Estimates from a network trained on simulations for known or invented materials (not calculations)

Q: What does an ML model of a dielectric-dependent hybrid + spin-orbit coupling give for the junction between β-(AlxGa1−x)2O3 (x = 0.375) and β-AlGaO3, (010) orientation, at the in-plane lattice constant of β-Ga2O3 (remark: this method failed a lab check)?
A: The ΔEv (first layer relative to the second layer) is 0.0 eV.

Q: What does an ML model of a dielectric-dependent hybrid + spin-orbit coupling give for the junction between KTaO3 and Ba0.5Ca0.5Zr0.25Hf0.75O3, (001) orientation, at the in-plane lattice constant of NdScO3 (remark: this method failed a lab check)?
A: The ΔEv (first layer relative to the second layer) is 0.3 eV.

Task: estimate the ML model of a dielectric-dependent hybrid + spin-orbit coupling result for β-Al0.5In0.25Ga1.25O3/β-AlGaO3 on β-Al1.25In0.25Ga0.5O3(010) (remark: this method failed a lab check).
Answer: ΔEv (first layer relative to the second layer) 0.1 eV

Task: estimate the ML model of a dielectric-dependent hybrid + spin-orbit coupling result for the junction between β-(AlxGa1−x)2O3 (x = 0.625) and β-(AlxIn1−x)2O3 (x = 0.75), (010) orientation, at the in-plane lattice constant of β-Al1.5Ga0.5O3 (remark: this method failed a lab check).
Answer: ΔEv (first layer relative to the second layer) 0.1 eV

Task: estimate the ML model of a dielectric-dependent hybrid + spin-orbit coupling result for the junction between SrHfxTi1−xO3 (x = 0.75) and KTaO3, (001) orientation, at the in-plane lattice constant of AgTa0.25Nb0.75O3 (remark: this method failed a lab check).
Answer: ΔEv (first layer relative to the second layer) 0.0 eV

Q: What does an ML model of a dielectric-dependent hybrid + spin-orbit coupling give for PbTiO3/Ba0.5Ca0.5Sn0.75Ti0.25O3 on SrTi0.75Ge0.25O3(001) (remark: this method failed a lab check)?
A: The ΔEv (first layer relative to the second layer) is 1.7 eV.

Task: estimate the ML model of a dielectric-dependent hybrid + spin-orbit coupling result for the junction between β-(AlxGa1−x)2O3 (x = 0.375) and β-AlInxGa1−xO3 (x = 0.5), (010) orientation, at the in-plane lattice constant of β-Ga2O3 (remark: this method failed a lab check).
Answer: ΔEv (first layer relative to the second layer) 0.1 eV

Task: estimate the ML model of a dielectric-dependent hybrid + spin-orbit coupling result for BaTiO3/Ba0.5Sr0.5GeO3 on CaTi0.25Ge0.75O3(001) (remark: this method failed a lab check).
Answer: ΔEv (first layer relative to the second layer) 0.1 eV

Q: What does an ML model of a dielectric-dependent hybrid + spin-orbit coupling give for the junction between β-Al0.25In0.25Ga1.5O3 and β-AlGaO3, (010) orientation, at the in-plane lattice constant of β-Al0.5Ga1.5O3 (remark: this method failed a lab check)?
A: The ΔEv (first layer relative to the second layer) is 0.0 eV.

Task: estimate the ML model of a dielectric-dependent hybrid + spin-orbit coupling result for the junction between PbTiO3 and KNbO3, (001) orientation, at the in-plane lattice constant of SrZr0.25Ti0.75O3 (remark: this method failed a lab check).
Answer: ΔEv (first layer relative to the second layer) 1.0 eV

Q: What does an ML model of a dielectric-dependent hybrid + spin-orbit coupling give for the junction between β-Ga2O3 and β-Al0.75In0.5Ga0.75O3, (001) orientation, at the in-plane lattice constant of β-Al0.25Ga1.75O3 (remark: this method failed a lab check)?
A: The ΔEv (first layer relative to the second layer) is -0.2 eV.

Q: What does an ML model of a dielectric-dependent hybrid + spin-orbit coupling give for the junction between SrHfO3 and PbZrxSn1−xO3 (x = 0.75), (001) orientation, at the in-plane lattice constant of Ba0.5Pb0.5TiO3 (remark: this method failed a lab check)?
A: The ΔEv (first layer relative to the second layer) is -1.1 eV.

Q: What does an ML model of a dielectric-dependent hybrid + spin-orbit coupling give for SrSnO3/PbHf0.5Ge0.5O3 on SmScO3(001) (remark: this method failed a lab check)?
A: The ΔEv (first layer relative to the second layer) is -1.4 eV.

Task: estimate the ML model of a dielectric-dependent hybrid + spin-orbit coupling result for the junction between AgNbO3 and KxAg1−xTaO3 (x = 0.5), (001) orientation, at the in-plane lattice constant of LSAT (remark: this method failed a lab check).
Answer: ΔEv (first layer relative to the second layer) 0.6 eV

Task: estimate the ML model of a dielectric-dependent hybrid + spin-orbit coupling result for the junction between β-Al0.5In0.25Ga1.25O3 and β-(AlxGa1−x)2O3 (x = 0.375), (001) orientation, at the in-plane lattice constant of β-Al0.5Ga1.5O3 (remark: this method failed a lab check).
Answer: ΔEv (first layer relative to the second layer) 0.1 eV

Q: What does an ML model of a dielectric-dependent hybrid + spin-orbit coupling give for the junction between CaxPb1−xSnO3 (x = 0.5) and SrSnO3, (001) orientation, at the in-plane lattice constant of SrTiO3 (remark: this method failed a lab check)?
A: The ΔEv (first layer relative to the second layer) is 1.6 eV.